## BaPd₂F₁₁ [I4/mcm, no. 140]
ML-r2SCAN results
predicted band gap: 0.00 eV